Estimates from a network trained on simulations (not first-principles results):

1. melt-quenched amorphous Ge₀.₁₇Si₀.₂₆Se₀.₅₂S₀.₀₅: ML-r²SCAN+rVV10 (remark: a learned potential made the glass) volumetric mass density 3.64 g/cm^3